crystal & symmetry & theory & remark & result \\
\hline
Bi25ScO39 & P1 & ML-DFT-HSE06 & - & estimated energy band gap 3.27 eV \\
NaLaNiWO6 & P21/m & ML-DFT-HSE06 & - & high-frequency dielectric constant 4.35 \\
baddeleyite-structured ZrO$_2$(001)/Al$_3$Sc(111) interface & - & ML-r2SCAN+rVV10 with HSE06 band edges & - & electron Schottky barrier 0.93 eV \\
Ta$_{0.7}$Nd$_{0.3}$O$_{2.2}$/4H-SiC heterojunction & - & ML-r2SCAN with hybrid band edges & a learned potential made the glass; this method failed a lab check; 4f levels left out & conduction band offset (Ta$_{0.7}$Nd$_{0.3}$O$_{2.2}$ relative to 4H-SiC) 0.35 eV \\
monoclinic Ba$_6$P$_2$C & P2$_1$/c, #14 & ML-DFT-HSE06 & - & estimated energy band gap 0.00 eV \\
cubic ZrCd$_3$ & Pm-3m, #221 & ML-DFT-r2SCAN & - & G 32.9 GPa \\
Fm-3m K2O(110) on I-4 ZnAl2Se4(100) & - & ML-r2SCAN+rVV10 with HSE06 band edges & - & VBO (K$_2$O − ZnAl$_2$Se$_4$) 2.05 eV \\
P63/mmc MgMoN2(0001) on P63/mmc BaAgP(10-10) & - & ML-r2SCAN+rVV10 & this method failed a lab check & work of separation per unit area 1.63 J m⁻² \\